Estimates, from a fitted model

# ML-estimated thermal conductivity [W/(m K)]; ML-estimated bulk modulus [GPa]; ML-estimated Vickers hardness H_V [GPa]; ML-estimated enthalpy of formation [eV/atom]; ML-estimated atomic volume Ω [Å³]
GaGeTe3: 1.04, 35.1, 1.63, -0.27, 29.8
Cr2TmS4: 1.81, 87, 4.61, -1.38, 18.39
LiTe4AgIn2: 1.29, 31.4, 1.32, -0.50, 32.1
AlAg3S4: 2.54, 60, 1.17, -0.48, 21.3
PSb: 9.2, 42.0, 2.39, -0.04, 23.9
ScMnAsO6: 6.1, 181, 10.2, -2.32, 10.41
CdIn2GeSe6: 0.95, 33.9, 2.44, -0.58, 27.1
Yb2NiS4: 1.77, 74, 3.65, -1.63, 19.76
ScCoSb: 4.63, 109, 7.1, -0.75, 18.05
Cd4GdB3Te10 (space group Cm): 0.88, 29.2, 1.91, -0.35, 29.1
KS3: 1.51, 14.7, 0.94, -0.63, 26.0
Ag3PrBi2: 12.5, 64, 1.39, -0.39, 24.1
Mo0.25Zr0.75N0.98: 15.7, 252, 19.3, -1.57, 11.46
Cs2TeBr5.3Cl0.7: 0.364, 13.6, 0.72, -1.24, 36.0
RbAg5GeS5: 0.225, 35.0, 1.26, -0.42, 22.6
Cu3NbS3.89Se0.11: 3.72, 43.3, 3.33, -0.71, 20.4
LiAg9O5: 1.19, 76, 1.77, -0.32, 15.53
Lu2Hf2O7: 1.78, 175, 13.7, -3.80, 12.70
Pr2Ge2O7: 2.16, 126, 7.2, -2.89, 13.55
Fe0.95Co0.05Ge: 3.60, 143, 7.1, -0.12, 13.34
Rb3Bi2I6Cl3: 0.236, 13.6, 0.52, -1.15, 40.8
CuBiSiS: 2.44, 67, 3.12, -0.22, 22.0
TmSrSb: 4.74, 47.4, 2.64, -0.96, 31.0
Ba2ZnHg2Se5: 0.397, 41.2, 1.33, -1.20, 28.8
PTi5: 3.93, 135, 8.3, -0.57, 16.06
Y2Zr2O7: 2.21, 167, 12.5, -3.84, 13.08
Rb2In5Te12Ag7: 0.377, 26.5, 1.10, -0.41, 31.5
Cs2RuBr6: 0.56, 11.6, 0.91, -1.23, 33.7
Rb9SbTe6: 0.51, 13.7, 0.66, -1.01, 44.5
Ba0.28Sr0.72SnO3: 3.19, 167, 9.8, -2.60, 13.34
Pt2Sn2.85Si0.15: 21.3, 120, 4.40, -0.51, 20.7
NaWSbO6: 4.73, 103, 5.6, -1.98, 12.48